Machine-learning estimates, not calculations

formula & symmetry & system & theory & remark & transition level above valence band (+2/+1) [eV] \\
\hline
4H-SiC & P63mc & Cl on C's site next to O on C's site & surrogate DFT-HSE06 & shallow levels aren't counted & 2.06 \\